Machine-learning estimates for possibly hypothetical materials (not calculations):

NiTa2F12 (space group P-1) | ML-HSE06 | electronic contribution to the dielectric constant: 2.3